Machine-learning estimates, not calculations

Crystal & Case & Functional & Pair binding energy (Se_O(+8) + Y_Hf(-1) → Se_O–Y_Hf(+7)) [eV] \\
\hline
monoclinic HfO2 & Y at a site normally held by Hf paired with Se at a site normally held by O at nearest-neighbour distance & surrogate HSE06 & 1.91 \\